Approximate values from a learned model:

Crystal, Functional, Remark, Density [g/cm³]
"amorphous aluminum barium boron oxide (Ba/(Al+Ba+B) = 0.3, B/(Al+Ba+B) = 0.18)", ML-r2SCAN+rVV10, a learned potential made the glass, 3.76
"amorphous Zr–Hf–Ta–Ni (40 at.% Zr, 33 at.% Hf, 14 at.% Ta and 13 at.% Ni)", ML-r²SCAN, a learned potential made the glass, 10.58
amorphous Co66B27Si7, ML-r²SCAN, a learned potential made the glass, 7.81
amorphous gallium aluminum lanthanum oxide (Ga0.54Al0.26La0.2O1.5), ML-r2SCAN+rVV10, a learned potential made the glass, 4.95
"amorphous silicon titanium boron oxide (Ti/(Si+Ti+B) = 0.36, B/(Si+Ti+B) = 0.09)", ML-r2SCAN+rVV10, a learned potential made the glass, 2.63
"amorphous GeMgON (30.3 at.% Ge, 9.6 at.% Mg, 39.6 at.% O and 20.4 at.% N)", ML-r2SCAN+rVV10, a learned potential made the glass, 4.34
amorphous hafnium bismuth oxide (Bi/(Hf+Bi) = 0.04), ML-r2SCAN+rVV10, a learned potential made the glass, 9.53
"amorphous indium silicon tin oxide (Si/(In+Si+Sn) = 0.34, Sn/(In+Si+Sn) = 0.24)", ML-r2SCAN+rVV10, a learned potential made the glass, 5.26
amorphous aluminum tantalum oxide (Ta/(Al+Ta) = 0.06), ML-r2SCAN+rVV10, a learned potential made the glass, 3.66
"amorphous tantalum niobium tellurium hafnium oxide (Nb/(Ta+Nb+Te+Hf) = 0.16, Te/(Ta+Nb+Te+Hf) = 0.12, Hf/(Ta+Nb+Te+Hf) = 0.08)", ML-r2SCAN+rVV10, a learned potential made the glass, 6.84
amorphous Ni35Al30Ti26Si9 oxide, ML-r2SCAN+rVV10, a learned potential made the glass, 3.91
amorphous Si77Li11La7Ca5 oxide, ML-r2SCAN+rVV10, a learned potential made the glass, 2.66
"amorphous Ni–Cu–Si (68 at.% Ni, 20 at.% Cu and 12 at.% Si)", ML-r²SCAN, a learned potential made the glass, 8.47
"amorphous SiAlBON (34.8 at.% Si, 2.3 at.% Al, 1.5 at.% B, 33.1 at.% O and 28.2 at.% N)", ML-r2SCAN+rVV10, a learned potential made the glass, 2.68
"amorphous lanthanum niobium tungsten oxide (Nb/(La+Nb+W) = 0.33, W/(La+Nb+W) = 0.22)", ML-r2SCAN+rVV10, a learned potential made the glass, 5.79
"amorphous Ga–In–Te–Se (15 at.% Ga, 6 at.% In, 10 at.% Te and 69 at.% Se)", ML-r2SCAN+rVV10, a learned potential made the glass, 4.79
amorphous Sb39Si10Zr16Al35, ML-r2SCAN+rVV10, a learned potential made the glass, 5.25
"amorphous aluminum silicon scandium oxide (Si/(Al+Si+Sc) = 0.4, Sc/(Al+Si+Sc) = 0.1)", ML-r2SCAN+rVV10, a learned potential made the glass, 2.81
amorphous Al77Na23 oxide, ML-r2SCAN+rVV10, a learned potential made the glass, 2.81
amorphous Ge65Hf29P6 oxide, ML-r2SCAN+rVV10, a learned potential made the glass, 5.15
amorphous Si72Al19Sr9 oxide, ML-r2SCAN+rVV10, a learned potential made the glass, 2.55
"amorphous Ge–Se–S (7 at.% Ge, 65 at.% Se and 28 at.% S)", ML-r2SCAN+rVV10, a learned potential made the glass, 3.60
"amorphous Ag–Sn–Ge (41 at.% Ag, 12 at.% Sn and 47 at.% Ge)", ML-r2SCAN+rVV10, a learned potential made the glass, 7.33
"amorphous Si–Te–Se (54 at.% Si, 30 at.% Te and 16 at.% Se)", ML-r2SCAN+rVV10, a learned potential made the glass, 3.72
"amorphous SiMgON (34.7 at.% Si, 4.3 at.% Mg, 36 at.% O and 25 at.% N)", ML-r2SCAN+rVV10, a learned potential made the glass, 2.71
amorphous Ge16Sb7S55Ga22, ML-r2SCAN+rVV10, a learned potential made the glass, 3.62
"amorphous tin hafnium aluminum oxide (Hf/(Sn+Hf+Al) = 0.33, Al/(Sn+Hf+Al) = 0.29)", ML-r2SCAN+rVV10, a learned potential made the glass, 6.85
amorphous Zr72Ga21Sn7 oxide, ML-r2SCAN+rVV10, a learned potential made the glass, 5.52
"amorphous zinc indium germanium gallium oxide (In/(Zn+In+Ge+Ga) = 0.34, Ge/(Zn+In+Ge+Ga) = 0.17, Ga/(Zn+In+Ge+Ga) = 0.1)", ML-r2SCAN+rVV10, a learned potential made the glass, 5.84
"amorphous indium gallium germanium oxide (Ga/(In+Ga+Ge) = 0.36, Ge/(In+Ga+Ge) = 0.14)", ML-r2SCAN+rVV10, a learned potential made the glass, 6.00
amorphous silicon germanium oxide (Si0.59Ge0.41O2), ML-r2SCAN+rVV10, a learned potential made the glass, 2.80
amorphous In78Sn12Si10 oxide, ML-r2SCAN+rVV10, a learned potential made the glass, 6.44